Machine-learning estimates, not calculations

surrogate r²SCAN+rVV10 run on Nb5Si3(101) [I4/mcm]/PbSb2O6(10-11) [P-31m] interface (remark: this method failed a lab check: work of separation) finished: work per unit area to separate the interface into two free surfaces = 2.91 J m⁻²
surrogate r²SCAN+rVV10 run on FeRh(100) [Pm-3m]/V3Ge(100) [Pm-3n] interface finished: work per unit area to separate the interface into two free surfaces = 4.36 J m⁻²
surrogate r²SCAN+rVV10 run on Ni3Si(110) [Pm-3m]/Ta4AlC3(0001) [P6_3/mmc] interface finished: work per unit area to separate the interface into two free surfaces = 5.09 J m⁻²
surrogate r²SCAN+rVV10 run on P-3m1 Sb2Te(0001) on P4/mmm CoPt(001) finished: work per unit area to separate the interface into two free surfaces = 2.32 J m⁻²
surrogate r²SCAN+rVV10 run on Fd-3m LiGa(111) on Fm-3m ScB12(100) finished: work per unit area to separate the interface into two free surfaces = 2.19 J m⁻²
surrogate r²SCAN+rVV10 run on Ti2O(01-11) [P-3m1]/LiAlGe(110) [F-43m] interface (remark: this method failed a lab check: work of separation) finished: work per unit area to separate the interface into two free surfaces = 1.84 J m⁻²
surrogate r²SCAN+rVV10 run on I4/mmm TiAl3(101) on P63/m Nb3Se4(10-10) finished: work per unit area to separate the interface into two free surfaces = 1.86 J m⁻²
surrogate r²SCAN+rVV10 run on LaPb3(100) [Pm-3m]/C(110) [Fd-3m] interface (remark: this method failed a lab check: work of separation) finished: work per unit area to separate the interface into two free surfaces = 2.92 J m⁻²
surrogate r²SCAN+rVV10 run on ScGe2(010) [Cmcm]/CoPt(001) [P4/mmm] interface finished: work per unit area to separate the interface into two free surfaces = 4.54 J m⁻²
surrogate r²SCAN+rVV10 run on Rh(110) [Fm-3m]/LaGa2(10-12) [P6/mmm] interface finished: work per unit area to separate the interface into two free surfaces = 3.98 J m⁻²
surrogate r²SCAN+rVV10 run on P4/nmm BaZrN2(001) on Fm-3m NaI(100) finished: work per unit area to separate the interface into two free surfaces = 0.33 J m⁻²
surrogate r²SCAN+rVV10 run on Pd3Sn(100) [Pm-3m]/TaP(001) [I4_1md] interface finished: work per unit area to separate the interface into two free surfaces = 4.73 J m⁻²
surrogate r²SCAN+rVV10 run on YNiSb(100) [F-43m]/MgH2(100) [P4_2/mnm] interface finished: work per unit area to separate the interface into two free surfaces = 1.22 J m⁻²
surrogate r²SCAN+rVV10 run on ScSe(100) [Fm-3m]/CaZnF4(101) [I4_1/a] interface (remark: this method failed a lab check: work of separation) finished: work per unit area to separate the interface into two free surfaces = 1.08 J m⁻²
surrogate r²SCAN+rVV10 run on BaO(110) covered by Re(0001) (remark: this method failed a lab check: a work of adhesion's change between two substrates) finished: reversible work per unit area to separate the interface into two free surfaces = 1.36 J m⁻²
surrogate r²SCAN+rVV10 run on C(110) [Fd-3m]/Ca2Ta2O7(100) [Fd-3m] interface finished: work per unit area to separate the interface into two free surfaces = 1.13 J m⁻²
surrogate r²SCAN+rVV10 run on VIr3(100) [Pm-3m]/Ga2O3(100) [C2/m] interface (remark: this method failed a lab check: work of separation) finished: work per unit area to separate the interface into two free surfaces = 1.56 J m⁻²
surrogate r²SCAN+rVV10 run on SrS2(112) [I4/mcm]/MoS2(0001) [R3m] interface finished: work per unit area to separate the interface into two free surfaces = 0.42 J m⁻²
surrogate r²SCAN+rVV10 run on Ho(0001) [P6_3/mmc]/Co2AlSi2(0001) [P-3m1] interface finished: work per unit area to separate the interface into two free surfaces = 3.81 J m⁻²
surrogate r²SCAN+rVV10 run on HfB2(0001) [P6/mmm]/B6P(0001) [R-3m] interface (remark: this method failed a lab check: work of separation) finished: work per unit area to separate the interface into two free surfaces = 6.09 J m⁻²
surrogate r²SCAN+rVV10 run on R-3m PtTe(0001) on P21/m TiS3(001) (remark: this method failed a lab check: work of separation) finished: work per unit area to separate the interface into two free surfaces = 0.36 J m⁻²
surrogate r²SCAN+rVV10 run on SrTl(111) [Pm-3m]/Hf3Ge2(110) [P4/mbm] interface finished: work per unit area to separate the interface into two free surfaces = 2.33 J m⁻²
surrogate r²SCAN+rVV10 run on Au(111) [Fm-3m]/TiW(110) [Fd-3m] [bcc (110)] interface finished: work per unit area to separate the interface into two free surfaces = 4 J m⁻²
surrogate r²SCAN+rVV10 run on TmAu(100) [Pm-3m]/Sr2Ru3O10(10-1) [C2/m] interface finished: work per unit area to separate the interface into two free surfaces = 5.17 J m⁻²
surrogate r²SCAN+rVV10 run on LiZn(110) [Fd-3m]/LaYO3(100) [Pnma] interface (remark: this method failed a lab check: work of separation) finished: work per unit area to separate the interface into two free surfaces = 1.32 J m⁻²
surrogate r²SCAN+rVV10 run on Pbcn Mo2C(101) on P63/mmc Ho(0001) finished: work per unit area to separate the interface into two free surfaces = 3.97 J m⁻²
surrogate r²SCAN+rVV10 run on GdNbO4(010) [C2/c]/Sr3P4(010) [Fdd2] interface finished: work per unit area to separate the interface into two free surfaces = 0.88 J m⁻²
surrogate r²SCAN+rVV10 run on HfH2(101) [I4/mmm]/CaCN2(01-12) [R-3m] interface (remark: this method failed a lab check: work of separation) finished: work per unit area to separate the interface into two free surfaces = 0.79 J m⁻²
surrogate r²SCAN+rVV10 run on Co(10-10) [P6_3/mmc]/V3Sb(100) [Pm-3n] interface finished: work per unit area to separate the interface into two free surfaces = 3.93 J m⁻²
surrogate r²SCAN+rVV10 run on Ni2Si(001) [Pnma]/TiAl3(112) [I4/mmm] interface finished: work per unit area to separate the interface into two free surfaces = 3.63 J m⁻²
surrogate r²SCAN+rVV10 run on YAlO3(010) covered by Co(0001) (remark: this method failed a lab check: a work of adhesion's change between two substrates) finished: reversible work per unit area to separate the interface into two free surfaces = 1.98 J m⁻²
surrogate r²SCAN+rVV10 run on SrGa2Te4(010) [Cccm]/PdSe(100) [P4_2/mbc] interface finished: work per unit area to separate the interface into two free surfaces = 0.73 J m⁻²